# Properties predicted by machine learning (not first-principles results)

an ML model of the study of adsorption in HSE06+D4 (starting from r2SCAN's structures) predicts that a (112)-oriented Ni₂IrPt surface (I4/mmm) has a HSE06-D4 Ead of O of 0.4 eV.
ML-RPBE gives the (01-11) surface of SrRh2 (P-3m1) a nitrogen adsorption energy calculated with the RPBE functional of -0.5 eV.